Learned estimates of DFT results for materials that may not exist:

At the ML-r2SCAN+rVV10 level, Ga4SSe3 [P63mc] shows a shear modulus of 20 GPa.

According to ML-r2SCANh, Sr5Nb4O15 [P-3m1] has an electronic permittivity of 4.3.

According to ML-DFT-r2SCAN, IrC in contact with a-ZrO<sub>2</sub> (remark: a learned potential made the glass; this method failed a lab check) has an effective work function of 4.5 eV.

At the ML model of a dielectric-dependent hybrid+SOC level, the Sr<sub>0.5</sub>Ba<sub>0.5</sub>HfO<sub>3</sub>/Ba<sub>0.5</sub>Pb<sub>0.5</sub>Sn<sub>0.25</sub>Ti<sub>0.75</sub>O<sub>3</sub> heterojunction (substrate: LaAl<sub>0.75</sub>In<sub>0.25</sub>O<sub>3</sub>(001)) (remark: this method failed a lab check) shows a hole barrier from the first layer into the second of -1.1 eV.

At the ML-DFT-HSE06 level, Ba<sub>4</sub>Sc<sub>2</sub>Hf<sub>2</sub>O<sub>11</sub> [R-3] shows a formation energy of -3.4 eV per atom.

At the ML-r2SCAN+rVV10 level, amorphous Sr55Ni28B17 oxide (remark: a learned potential made the glass) shows a Young's modulus of 55 GPa.

According to ML-r2SCAN+rVV10, the (112) surface of ZrSi [I41/amd] has a work function of 4.2 eV.

According to ML-r2SCAN+rVV10, LiRhCl<sub>4</sub> [P2/m] has an electron effective mass of 1.5 electron masses.